Estimated by a model fitted to DFT

{"formula": "orthorhombic ZrPtGe(001) on a tetragonal Nb3B2(100) substrate", "xc": "ML-estimated r2SCAN+rVV10", "work of separation [J/m2]": 3.62}
{"formula": "hexagonal Ti2AlC(0001) on a cubic K2Pt(111) substrate", "xc": "ML-estimated r2SCAN+rVV10", "remark": "this method failed a lab check: work of separation", "work of separation [J/m2]": 2.15}
{"formula": "cubic Pd(100) on a hexagonal MoSe2(0001) substrate", "xc": "ML-estimated r2SCAN+rVV10", "remark": "this method failed a lab check: work of separation", "work of separation [J/m2]": 1.51}
{"formula": "cubic CoGa(110) on a hexagonal MoSe2(0001) substrate", "xc": "ML-estimated r2SCAN+rVV10", "remark": "this method failed a lab check: work of separation", "work of separation [J/m2]": 0.79}
{"formula": "cubic Co(111) on an orthorhombic RuP2(101) substrate", "xc": "ML-estimated r2SCAN+rVV10", "remark": "this method failed a lab check: work of separation", "work of separation [J/m2]": 3.38}
{"formula": "orthorhombic PrScO3(100) on a cubic LiBr(100) substrate", "xc": "ML-estimated r2SCAN+rVV10", "work of separation [J/m2]": 0.65}
{"formula": "hexagonal PtSb(10-10) on a monoclinic Ta2Se3(10-1) substrate", "xc": "ML-estimated r2SCAN+rVV10", "work of separation [J/m2]": 0.54}
{"formula": "W(110) on AlF3(10−10) (rhombohedral trifluoride structure)", "xc": "ML-estimated r2SCAN+rVV10", "remark": "this method failed a lab check: a work of adhesion's change between two substrates", "work of separation [J/m2]": 0.91}
{"formula": "trigonal SrZn2P2(10-11) on an orthorhombic BaTiO3(100) substrate", "xc": "ML-estimated r2SCAN+rVV10", "work of separation [J/m2]": 1.23}
{"formula": "Immm Ti3B4(001) on P-3m1 La2O3(0001)", "xc": "ML-estimated r2SCAN+rVV10", "remark": "this method failed a lab check: work of separation", "work of separation [J/m2]": 1.87}
{"formula": "cubic CdF2(110) on an orthorhombic ZnGeN2(100) substrate", "xc": "ML-estimated r2SCAN+rVV10", "work of separation [J/m2]": 1.77}
{"formula": "film of Ni(001) on K-terminated cubic perovskite-type KMgF3(001)", "xc": "ML-estimated r2SCAN+rVV10", "remark": "this method failed a lab check: a work of adhesion's change between two substrates", "work of separation [J/m2]": 0.36}
{"formula": "cubic TmTl(111) on a cubic LuMg(100) substrate", "xc": "ML-estimated r2SCAN+rVV10", "work of separation [J/m2]": 2.24}
{"formula": "cubic LuPd(100) on a cubic NdMg2(110) substrate", "xc": "ML-estimated r2SCAN+rVV10", "work of separation [J/m2]": 2.46}
{"formula": "cubic Co2FeGa(100) on a cubic FeNi3(110) substrate", "xc": "ML-estimated r2SCAN+rVV10", "work of separation [J/m2]": 4.7}
{"formula": "monoclinic Pd5B2(201) on a cubic Li(110) substrate", "xc": "ML-estimated r2SCAN+rVV10", "work of separation [J/m2]": 2.69}